Predictions of a model fitted to DFT (not simulated directly)

Crystal & Space group & Case & Method & Remark & E_vac − E_VBM [eV] \\
\hline
Zn₄TeSe₃ & R3m, rhombohedral & (112̄0) surface plane & ML-r²SCAN+rVV10 & - & 5.56 \\
Na₇Ca₇InSb₈ & P4/nmm, tetragonal & (001) surface plane & ML-r2SCAN & - & 2.95 \\
LiSiPS & Pca21 & (010) surface & ML-r2SCAN & - & 5.36 \\
K3Ce2PuSe6 & C2/m & (112) surface & ML-r2SCAN & - & 3.42 \\
Sc3AlO6 & R-3 & (21-31) surface & ML-PBEsol & - & 5.89 \\
SrAu₂F₈ & Pnnm, orthorhombic & (010) surface plane & ML-r2SCAN & - & 8.94 \\
CuAu₂TaTe₄ & I222, orthorhombic & (103) surface plane & ML-r²SCAN+rVV10 & - & 5.04 \\
Fr2Cr3FeF12 & R3 & (10-11) surface & ML-r²SCAN+U+rVV10 & - & 4.02 \\
AgHgSF & Pmma, orthorhombic & (011) surface plane & ML-r2SCAN & - & 5.85 \\
tin(II) bromide iodide (SnIBr) & Pnma, orthorhombic & (101) surface plane & ML-r²SCAN+rVV10 & - & 6.27 \\
Zn2SnGeN4 & Pmn21 & (010) surface & ML-r2SCAN & - & 5.50 \\
monoclinic TmO(OH) & - & (102̄) surface plane & ML-r²SCAN+rVV10 & 4f levels left out & 5.60 \\
K₂SnH₆ & Fm3̄m, cubic & (111) surface plane & ML-r2SCAN & - & 4.31 \\
Sr₄OsO₆ & R3̄c, rhombohedral & (112̄0) surface plane & ML-r2SCAN & - & 1.99 \\
H₁₉C₁₆S₃N₁₁ & P1̄, triclinic & (21̄1) surface plane & ML-r²SCAN+U & - & 5.90 \\
RhSnBr₅ & P2₁, monoclinic & (010) surface plane & ML-r²SCAN+rVV10 & - & 6.68 \\
Rb3FeO3 & P21/c & (010) surface & ML-r2SCAN & - & 2.05 \\
Y₂MoO₅ & C2/m, monoclinic & (101̄) surface plane & ML-r2SCAN & - & 4.01 \\
LiScTe₂ & I4̄2d, tetragonal & (110) surface plane & ML-r²SCAN+rVV10 & - & 5.84 \\
Ag₂HgSiS₄ & Pmn2₁, orthorhombic & (230) surface plane & ML-PBEsol & - & 5.64 \\
Ba2PtTiO6 & Fm-3m & (110) surface & ML-r2SCAN & - & 5.56 \\
Mg2Cr2Te3Pb4O19 & P21/c & (001) surface & ML-r2SCAN & - & 5.29 \\
LaAlWO6 & P312 & (2-1-12) surface & ML-r2SCAN & - & 6.99 \\
Ba₆H₅F₁₀ & Cm, monoclinic & (001) surface plane & ML-r2SCAN & - & 4.14 \\
ZnGaAsS & R3m & (0001) surface & ML-r²SCAN+rVV10 & - & 5.29 \\
Zn₂InO₂(BO₃) & Pbam, orthorhombic & (201) surface plane & ML-r²SCAN+rVV10 & - & 6.10 \\
K₃AuSn₄ & Pmmn, orthorhombic & (001) surface plane & ML-r2SCAN & - & 2.61 \\
Ba₃MoN₄ & C2, monoclinic & (101) surface plane & ML-r2SCAN & - & 2.20 \\
LaB₂O₄F & Pbca, orthorhombic & (100) surface plane & ML-r2SCAN & - & 7.00 \\
Sm₂Te₂Se & P3̄m1, trigonal & (011̄1) surface plane & ML-r2SCAN & 4f levels left out & 5.29 \\
Ag2HgTiS4 & Pmn21 & (230) surface & ML-r2SCAN & - & 5.98 \\
Tl2GePb4I8Cl6 & C2 & (11-1) surface & ML-r2SCAN & - & 6.46 \\